Surrogate-model predictions

When P2_13 OsSi(100) with a P6_3/mmc TiSe(10-10) overlayer is calculated with ML-predicted r²SCAN+rVV10 (remark: this method failed a lab check: work of separation), the work of interfacial separation is 2.7 J/m^2.